monoclinic Na3Tl3HgCl8 (sodium thallium mercury chloride) (space group P2/c, #13) was studied in ML-r²SCAN+rVV10 shifted to the HSE06 gap, where its energy at which direct absorption first reaches 1 per micrometre equals 3.49 eV.

monoclinic Ba4Ge8Te3Pd4Pt (space group Cm, #8) was studied in ML-DFT (r2SCAN), where its volume per atom equals 24.9 Å3/atom.